Neural-network predictions for real and hypothetical materials (not simulated directly)

Task: estimate the ML-r2SCAN+rVV10 result for AlLuO5 (space group P-3, #147).
Answer: heat of formation -2.39 eV atom⁻¹